Surrogate-model predictions

estimated r2SCAN+rVV10 gives the cubic Na(110)/hexagonal Nb2AlC(10-10) interface an ideal work of separation of 0.87 J m⁻².
estimated r2SCAN+rVV10 predicts that the cubic NdHg(111)/trigonal HfTe2(0001) interface has an ideal work of separation of 1.22 J m⁻².
estimated r2SCAN+rVV10 predicts that Pb(111) on an orthorhombic perovskite-type LaInO3(010) substrate (remark: this method failed a lab check: a work of adhesion's change between two substrates) has an ideal work of separation of 1.76 J m⁻².
estimated r2SCAN+rVV10 gives the cubic SrMg(110)/cubic LuRh2(110) interface an ideal work of separation of 2.67 J m⁻².
estimated r2SCAN+rVV10 predicts that the cubic PtAl(100)/cubic Cu(100) interface has an ideal work of separation of 3.25 J m⁻².
estimated r2SCAN+rVV10 gives the monoclinic Ti8Se3(001)/cubic KMgF3(110) interface (remark: this method failed a lab check: work of separation) an ideal work of separation of 0.86 J m⁻².
estimated r2SCAN+rVV10 gives Ca(111) on CoSi2(110) (fluorite structure) (remark: this method has passed no lab check, and failed one on pairs that react) an ideal work of separation of 2.48 J m⁻².
estimated r2SCAN+rVV10 predicts that the trigonal Sc2C(0001)/cubic InTe(110) interface has an ideal work of separation of 2.32 J m⁻².